# Output of a DFT surrogate for possibly hypothetical materials (not first-principles results)

Task: estimate the ML-DFT (r2SCAN) result for MgO₆PRh (space group P3̄1c).
Answer: formation energy per atom -1.82 eV per atom

Task: estimate the ML-DFT (r2SCAN) result for Ga₄LaNi₂Rh (space group R3̄m).
Answer: formation energy per atom -0.57 eV per atom